{"formula": "BeAs₂", "sg": "#15", "case": "carbon replacing arsenic", "xc": "ML-r2SCAN with HSE06 band edges", "remark": "further charges may be stable", "acceptor level (-1/0) above E_v [eV]": 0.01}
{"formula": "ZnBe₃Te₄", "sg": "#215", "case": "lithium replacing beryllium", "xc": "ML-HSE", "remark": "further charges may be stable", "acceptor level (-1/0) above E_v [eV]": 0.07}
{"formula": "CoB", "sg": "#141", "xc": "ML-r²SCAN", "Drude plasma frequency [eV]": 3.17}
{"formula": "MgAu₂F₈", "sg": "#14", "case": "(001) slab, from the bulk band edges", "xc": "ML-r²SCAN", "ionization energy [eV]": 9.60}
{"formula": "CuGe₂P₃", "sg": "#9", "case": "300 K", "xc": "ML-r²SCAN", "lattice thermal conductivity κ_pure of isotopically pure material [W/mK]": 34}
{"formula": "Fr₂AgScCl₆", "sg": "#2", "xc": "ML-r2SCAN and r2SCAN+rVV10", "ε_s": 8.5}
{"formula": "TiN(100)/h-BN monolayer contact", "xc": "ML-r2SCAN+rVV10 with HSE06 band edges", "remark": "this method failed a lab check", "n-type SBH [eV]": 1.30}
{"formula": "Ni14H28Bi2O12Zn", "sg": "P-1", "xc": "ML-r2SCAN+rVV10", "heat of formation [eV per atom]": -0.56}